{"compound": "Ir-Sn-Al compound Ir₈Sn₃₆Al₅", "space_group": "P4̄3m, no. 215", "method": "ML-DFT (r2SCAN)", "K_0 [GPa]": 78}